Calculated results with some random noise added

Compound  Space group  System  Method  Remark  Result
monoclinic HfZrO4 (HZO)  Pc  lanthanum-on-zirconium substitution paired with a silicon-on-hafnium substitution (La_Zr–Si_Hf), atomically ordered alloy  approximate HSE06  -  complex binding energy for Fermi level in the middle of the gap (positive = bound) 0.71 eV
α-aluminum oxide  R-3c  silicon-on-aluminum substitution paired with an oxygen monovacancy (Si_Al–V_O)  approximate HSE06  Si_Al–v_O(-3) can rearrange into a lower defect; Si_Al–v_O can rearrange into a lower defect; some electrons of Si_Al(-3) may be the host's own  complex binding energy for Si_Al′′′ + V_O^× → (Si_Al–V_O)′′′ (positive = bound) 3.62 eV
Si (silicon)  -  substitutional carbon atom paired with a lithium interstitial (C_Si–Li_i)  approximate HSE06  -  complex binding energy for neutral defects (positive = bound) -0.01 eV
monoclinic zirconium dioxide  P21/c  aluminum-on-zirconium substitution paired with an oxygen monovacancy (Al_Zr–V_O)  approximate HSE06  -  transition level ε(1+/0) measured from the VBM 4.33 eV
tetragonal ZrSiO4 (zirconium silicate)  I41/amd  oxygen divacancy (V_O–V_O)  approximate HSE06  -  transition level ε(2-/3-) measured from the VBM 6.29 eV
GaN (gallium nitride)  -  lithium-on-gallium substitution paired with a manganese-on-gallium substitution (Li_Ga–Mn_Ga)  approximate HSE06  -  transition level ε(2-/3-) measured from the VBM 3.17 eV
hexagonal lanthana  P-3m1  hafnium interstitial migration, q = +2, unpaired electrons: 2  approximate r²SCAN  The lowest form's or the saddle's largest moves, in the smaller cell and then in HSE06, add up to over 0.8 Å, so HSE06's value is less sure  E_mig within the (0 0 1) plane 2.35 eV
zincblende zinc sulphide  F-43m  vacancy-assisted diffusion of substitutional lithium on zinc sites, q = -3  approximate HSE06  The guest and the vacancy have formal charges of one sign, so they may repel, and be kept together only by the definition  barrier to long-range migration in three dimensions 1.08 eV
α-quartz GeO2  P3121  Al on Ge's site next to a vacancy of O  approximate HSE06  -  complex binding energy for Fermi level in the middle of the gap (positive = bound) 1.2 eV
InP (indium phosphide)  -  selenium-on-phosphorus substitution paired with a tin-on-indium substitution (Se_P–Sn_In)  approximate HSE06  -  complex binding energy for Fermi level at the conduction band minimum (positive = bound) -0.38 eV
h-boron nitride  -  boron antisite on the nitrogen site paired with a beryllium-on-boron substitution (B_N–Be_B)  approximate HSE06  B_N–Be_B(+1) may not be converged; B_N(+1) may not be converged  complex binding energy for B_N^• + Be_B^× → (B_N–Be_B)^• (positive = bound) 3.24 eV
Si3N4  P63/m  Be migration by the interstitial mechanism, β-phase, charge +2  approximate r²SCAN  -  migration energy barrier along the [0 0 1] direction 0.09 eV
orthorhombic Si2N2O (disilicon dinitride oxide)  Cmc21  nitrogen antisite on the oxygen site paired with an oxygen monovacancy (N_O–V_O)  approximate HSE06  -  complex binding energy for N_O^× + V_O^•• → (N_O–V_O)^•• (positive = bound) -0.1 eV
beta-gallium(III) oxide  C2/m  lithium-on-gallium substitution paired with an oxygen monovacancy (Li_Ga–V_O)  approximate HSE06  -  complex binding energy for neutral defects (positive = bound) 5.22 eV
rutile titanium dioxide  P42/mnm  phosphorus interstitial migration, q = +5  approximate r²SCAN  In r2SCAN a form with the displaced host atom further from the guest, or the host further rearranged, lies up to 0.5 eV below the lowest compact form  migration energy barrier along the [0 0 1] direction 0.25 eV
ZnO (zinc oxide)  -  tin-on-zinc substitution paired with an oxygen monovacancy (Sn_Zn–V_O)  approximate HSE06  -  complex binding energy for Fermi level at the conduction band minimum (positive = bound) 0.8 eV
zincblende SiGe  -  antimony-on-silicon substitution paired with a silicon monovacancy (Sb_Si–V_Si), atomically ordered alloy  approximate HSE06  Sb_Si–v_Si(+1) can rearrange into a lower defect; Sb_Si–v_Si(0) can rearrange into a lower defect; Sb_Si–v_Si can rearrange into a lower defect  transition level ε(1+/0) measured from the VBM 0.18 eV
zinc-blende GaSb  F-43m  Si on Sb's site next to a vacancy of Sb  approximate HSE06  Si_Sb–v_Sb can rearrange into a lower defect; v_Sb can rearrange into a lower defect  complex binding energy for Si_Sb′ + V_Sb^• → (Si_Sb–V_Sb)^× (positive = bound) 0.11 eV
Ge (germanium)  -  monovacancy paired with an oxygen interstitial (V_Ge–O_i)  approximate HSE06  -  complex binding energy for V_Ge′′ + O_i^× → (V_Ge–O_i)′′ (positive = bound) 1.45 eV
4H-SiC  P63mc  P on C's site next to Sc on Si's site  approximate HSE06  -  complex binding energy for neutral defects (positive = bound) 3.28 eV
AlN (aluminum nitride)  -  vacancy-assisted diffusion of substitutional germanium on aluminum sites, q = -2  approximate r²SCAN  -  E_mig within the (0 0 1) plane 2.25 eV
m-hafnia  -  sulfur-on-oxygen substitution paired with a silicon-on-hafnium substitution (S_O–Si_Hf)  approximate HSE06  some electrons of S_O–Si_Hf(-2) may be the host's own; some electrons of Si_Hf(-2) may be the host's own; a level of S_O–Si_Hf may be missing  complex binding energy for Fermi level at the conduction band minimum (positive = bound) 0.76 eV
MgO (magnesium oxide)  -  scandium-on-magnesium substitution paired with a scandium-on-magnesium substitution (Sc_Mg–Sc_Mg)  approximate HSE06  -  transition level ε(2+/1+) measured down from the CBM 1.54 eV
Ru (ruthenium)  -  vacancy-assisted diffusion of substitutional tungsten on ruthenium sites  approximate r²SCAN  -  barrier to long-range migration in three dimensions 2.42 eV